Sr5La2O8 (I4/mmm) by ML-r2SCAN → highest polar LO phonon frequency 512 cm-1
BaSrCuO3 (C2/m) by ML-r2SCAN → highest polar LO phonon frequency 563 cm-1
magnesium sulphate (I41/a) by ML-r2SCAN → highest polar LO phonon frequency 1253 cm-1
Zr3Ni4Sb2P2 (I-42m) by ML-r2SCAN → highest polar LO phonon frequency 353 cm-1
Rb3Sr2NpSe6 (P-1) by ML-r2SCAN and r2SCAN+rVV10 → highest polar LO phonon frequency 205 cm-1
ordered InSb0.5P0.5 (P-4m2) by ML-r2SCAN+rVV10 and r2SCAN → highest polar LO phonon frequency 300 cm-1
ordered WSe1.6S0.4 (Pccn) by ML-r2SCAN and r2SCAN+rVV10 → highest polar LO phonon frequency 401 cm-1
MnInBr3 (Pnma) by ML-r2SCAN+rVV10 and r2SCAN → highest polar LO phonon frequency 208 cm-1
C16H12Cl2CoI8 (P-1) by ML-r2SCAN+rVV10 and HSE06 → highest polar LO phonon frequency 3051 cm-1
Y2AgBiO6 (R3) by ML-r2SCAN → highest polar LO phonon frequency 604 cm-1
Nb(S2)(P2S6) (Cmce) by ML-r2SCAN and r2SCAN+rVV10 → highest polar LO phonon frequency 653 cm-1
Y2MoO6 (P212121) by ML-r2SCAN → highest polar LO phonon frequency 845 cm-1
Ba3In2As4 (Pnnm) by ML-r2SCAN and r2SCAN+rVV10 → highest polar LO phonon frequency 214 cm-1
Cs6Np2TlHgF22 (P21) by ML-r2SCAN+U and HSE06 → highest polar LO phonon frequency 586 cm-1
ordered Sc0.25Al0.45Ga0.3N (P1) by ML-r2SCAN → highest polar LO phonon frequency 858 cm-1
N2TeS2 (C2/m) by ML-r2SCAN and r2SCAN+rVV10 → highest polar LO phonon frequency 1440 cm-1